sodium orthoniobate (Na<sub>3</sub>NbO<sub>4</sub>) (I-42m) by ML-r2SCAN, quasi-harmonic to first order → r²SCAN orientation-averaged coefficient of linear thermal expansion at 300 K 15.9 ppm/K